Ag2CoS2O8 in P21/c / ML-r²SCAN+U / predicted VBM–CBM gap: 3.16 eV